Estimates, from a fitted model

For each compound: ML-estimated C13 [GPa]; ML-estimated hardness H [GPa]
ScSr₄Si₃ | 26.3, 2.9